Surrogate-model predictions

| Compound | Method | Remark | Work of separation [J/m²] |
|---|---|---|---|
| R-3m CdCN2(01-12) on P-3m1 Ag2BaS2(10-11) | ML-estimated r²SCAN+rVV10 | - | 0.58 |
| Sb (01-15) [R-3m]/PbSe (110) [Fm-3m] | ML-estimated r²SCAN+rVV10 | this method failed a lab check: work of separation | 0.39 |
| P-3m1 PtSe2(0001) on Pnnm Zr2Se(010) | ML-estimated r²SCAN+rVV10 | - | 2.18 |
| Hf2Te (100) [C2/m]/Sr (0001) [P63/mmc] | ML-estimated r²SCAN+rVV10 | - | 1.24 |